Approximate values from a learned model for real and hypothetical materials (not simulated directly):

When Al4TeSe3 [P63mc] is calculated with ML-r2SCAN+rVV10, the hole effective mass is 0.51 m0. We ran ML-r2SCAN+U on CoP$_2$O$_6$ [Pa-3] and found that its hole effective mass is 15.1 m0. When Nb$_2$MnNa$_2$O$_5$ [R3m] is calculated with ML-r2SCAN+U, the hole effective mass is 1.54 m0. When Li$_5$RbCl$_6$ [C2/m] is calculated with ML-DFT-r2SCAN, the hole effective mass is 2.08 m0. When Si$_{12}$H$_6$F$_6$N$_2$O [C2/c] is calculated with ML-r2SCAN+rVV10, the hole effective mass is 1.64 m0. We ran ML-r2SCAN+rVV10 on Rb$_2$TeBr$_2$F$_4$ [I4/m] and found that its hole effective mass is 2.33 m0. We ran ML-DFT-r2SCAN on Ca4As2Se [Cmcm] and found that its hole effective mass is 0.76 m0. We ran ML-r2SCAN+rVV10 on In$_2$KCsI$_8$ [R-3] and found that its hole effective mass is 3.9 m0.